Surrogate-model predictions

1. hexagonal zirconium(10$\bar{1}$1) deposited on orthorhombic dimolybdenum carbide (101): ML-predicted r2SCAN+rVV10 interface separation energy 4.9 J m⁻²
2. film of cerium(001) on yttrium tantalate ($\bar{1}$11): ML-predicted r2SCAN+rVV10 (remark: this method failed a lab check: a work of adhesion's change between two substrates) work of interfacial separation per unit area 1.5 J m⁻²